Among its properties, Fe2As2H2BaO10 has an ML-estimated volume per atom of 11.65 Å³.
Ca4LuB3O10 is known to have a room-temperature ML-estimated static dielectric constant ε(0) of 11.2.